According to ML-r²SCAN+rVV10, the Mo₂C(110)/Cu(001) interface (remark: this method failed a lab check) has an interfacial work of separation of 3.47 J/m2.
According to ML-r²SCAN+rVV10, the Nb₂O₅(100)/TiN(001) interface (remark: this method failed a lab check) has an interfacial work of separation of 1.39 J/m2.
According to ML-r²SCAN+rVV10, the polar orthorhombic hafnia-type ZrO₂(210)/Sn(100) interface (remark: this method failed a lab check) has an interfacial work of separation of 0.71 J/m2.
At the ML-r²SCAN+rVV10 level, the SrO-terminated SrTiO₃(001)/Ir(001) interface (remark: this method failed a lab check) shows an interfacial work of separation of 1.24 J/m2.
According to ML-r²SCAN+rVV10, the MoSi-terminated Mo₅Si₃(110)/Ag(111) interface (remark: this method failed a lab check) has an interfacial work of separation of 2.56 J/m2.
According to ML-r²SCAN+rVV10, the MgF₂(110)/Cu₃Au(111) interface (remark: this method failed a lab check) has an interfacial work of separation of 0.54 J/m2.
According to ML-r²SCAN+rVV10, the SrF₂(111)/Zn(0001) interface (remark: this method failed a lab check) has an interfacial work of separation of 0.36 J/m2.
At the ML-r²SCAN+rVV10 level, K(110) on CaTiO3(001) (orthorhombic perovskite structure) (remark: this method failed a lab check) shows an interfacial work of separation of 0.70 J/m2.
At the ML-r²SCAN+rVV10 level, Ga(010) on Mo2N(101) (anti-anatase structure) (remark: this method failed a lab check) shows an interfacial work of separation of 2.61 J/m2.
According to ML-r²SCAN+rVV10, the Al-terminated V₂AlC(0001)/Cu₃Au(111) interface (remark: this method failed a lab check) has an interfacial work of separation of 3.22 J/m2.
At the ML-r²SCAN+rVV10 level, the SrHfO₃(001)/Pb(001) interface (remark: this method failed a lab check) shows an interfacial work of separation of 0.55 J/m2.
At the ML-r²SCAN+rVV10 level, Tl(0001) on KCl(110) (rock salt structure) (remark: this method failed a lab check) shows an interfacial work of separation of 0.26 J/m2.